Surrogate-model predictions

crystal; space group; system; method; result
monoclinic HfO2; -; nearest-neighbor pair of substitutional La on the Hf sublattice and In on the Hf site; estimated HSE06; binding energy associated with In_Hf(+1) + La_Hf(0) → In_Hf–La_Hf(+1) 1.25 eV
low quartz (SiO2); -; Ga_O-Ga_Si pair; ML-predicted HSE06; E_B (neutral) 4.71 eV
α-quartz GeO2; -; Si_O-Co_i pair; surrogate HSE06; binding energy for Si_O(-1) + Co_i(+1) → Si_O–Co_i(0) 2.27 eV
anatase TiO2; -; Be on Ti's site next to Sc on Ti's site; surrogate HSE06; charge-neutral pair binding energy 0.85 eV
HfSiO4; I41/amd; first-neighbour pair formed by substitutional Mo on the Si site and a single Si atom replacing Hf; surrogate HSE06; defect-pair binding energy for Mo_Si(0) + Si_Hf(-2) → Mo_Si–Si_Hf(-2) 1.44 eV
wurtzite ZnO; No. 186; complex formed by molybdenum substituting for zinc and a vanadium interstitial defect; ML-predicted HSE06; Eb (positive if bound) for neutral pair from neutral constituents -0.01 eV
diamond cubic Si; -; Ru on Si's site next to interstitial Co; estimated HSE06; binding energy in the neutral charge state 0.92 eV
zinc-blende ZnTe; -; Cl_Te substitutional defect directly beside the H interstitial; ML-HSE06; binding energy with the Fermi level at the conduction band's bottom 0.33 eV
HfZrO4; Pc; gallium replacing a zirconium atom next to a lithium interstitial, an ordered alloy; surrogate HSE06; binding energy (positive if they attract) (Ga_Zr(-1) + Li_i(+1) → Ga_Zr–Li_i(0)) 0.7 eV
3C-SiC; F-43m; nearest-neighbor pair of a Co_C substitution and a Br_C substitution; ML-predicted HSE06; binding energy (positive if they attract) (Fermi level at the valence band's top) -1.8 eV
monoclinic ZrO2; P21/c; Ni on Zr's site next to Si on O's site; ML-predicted HSE06; binding energy of the pair in charge state 0 3.1 eV
bixbyite In2O3; Ia-3; nearest-neighbor pair of a C atom at an interstitial site and the In vacancy; ML-predicted HSE06; fixed-charge binding energy for v_In(-1) + C_i(+2) → v_In–C_i(+1) 5.41 eV
rhombohedral perovskite LaAlO3; -; Na on Al's site next to Si on Al's site; ML-predicted HSE06; charge-conserving binding energy for Na_Al(+1) + Si_Al(+1) → Na_Al–Si_Al(+2) 0.26 eV
cubic BN; -; Li substituting for B adjacent to one Hf atom in place of a host B atom; estimated HSE06; complex binding energy, Hf_B(+1) + Li_B(-2) → Hf_B–Li_B(-1) 1.78 eV
cubic Y2O3; Ia-3; Ca_Y-La_Y complex; ML-HSE06; binding energy associated with Ca_Y(+1) + La_Y(0) → Ca_Y–La_Y(+1) 0.36 eV
ZrSiO4; I41/amd; single Co interstitial and F on the O sublattice on neighbouring sites; surrogate HSE06; binding energy evaluated at the valence band's top -1.16 eV